Estimates for ideal, clean interfaces

1. hexagonal LaGa$_{2}$(0001) on a rhombohedral Bi$_{2}$GeTe$_{4}$(0001) substrate: estimated r²SCAN+rVV10 (remark: this method failed a lab check: work of separation) work of interfacial separation 2 J m⁻²
2. CuPd(110) on MoN(10−11) (δ-MoN structure): estimated r²SCAN+rVV10 (remark: this method has passed no lab check, and failed one on pairs that react) work of separation (WoS) 3.2 J m⁻²
3. tetragonal FePt(001) on a hexagonal Ru(10$\bar{1}$1) substrate: estimated r²SCAN+rVV10 work of interfacial separation 5.2 J m⁻²
4. Pnma GdScO3(100) on Pm-3m RbCaF3(110): estimated r²SCAN+rVV10 work of interfacial separation 1.4 J m⁻²
5. L10 NbIr(101) on a hexagonal ScTe(10$\bar{1}$0) substrate: estimated r²SCAN+rVV10 work of interfacial separation 1.7 J m⁻²
6. P4/mmm NbRu(101) on Pm-3m LuPd(100): estimated r²SCAN+rVV10 work of interfacial separation 3.5 J m⁻²
7. Al(111) on ZrO2(001) (baddeleyite structure): estimated r²SCAN+rVV10 (remark: this method failed a lab check: a work of adhesion's change between two substrates) work of separation (WoS) 1.3 J m⁻²
8. tetragonal Ca$_{4}$Sb$_{2}$O(001) on an orthorhombic ScAlN$_{2}$(010) [wurtzite (10-10)] substrate: estimated r²SCAN+rVV10 work of interfacial separation 1 J m⁻²
9. tetragonal Hf$_{2}$Si(211) on a hexagonal Ru(10$\bar{1}$0) substrate: estimated r²SCAN+rVV10 work of interfacial separation 5.4 J m⁻²
10. orthorhombic Ta$_{3}$N$_{5}$(001) on a triclinic HfZrO$_{4}$(110) [baddeleyite (110)] substrate: estimated r²SCAN+rVV10 work of interfacial separation 2.5 J m⁻²
11. cubic LaAlO$_{3}$(110) on a cubic ZnSe$_{2}$(110) substrate: estimated r²SCAN+rVV10 work of interfacial separation 0.7 J m⁻²
12. hcp Er(0001) on a hexagonal Pt$_{2}$Si$_{3}$(0001) substrate: estimated r²SCAN+rVV10 work of interfacial separation 3.8 J m⁻²
13. Fm-3m Co2FeAl(111) on Cmcm AgCuS(001): estimated r²SCAN+rVV10 (remark: this method failed a lab check: work of separation) work of interfacial separation 2.9 J m⁻²
14. orthorhombic Ir$_{2}$Si(010) on a cubic CdTe(110) substrate: estimated r²SCAN+rVV10 (remark: this method failed a lab check: work of separation) work of interfacial separation 1.4 J m⁻²
15. cubic V$_{3}$Sn(100) on an orthorhombic CaAg(010) substrate: estimated r²SCAN+rVV10 work of interfacial separation 1.9 J m⁻²
16. Fd-3m La2Hf2O7(110) on Pnma LaCrO3(001): estimated r²SCAN+rVV10 work of interfacial separation 1.2 J m⁻²